Machine-learning estimates for known or invented materials:

BaHf2N3 in P-3m1, (10-11) surface
functional: ML-GGA-PBEsol
WF: 2.15 eV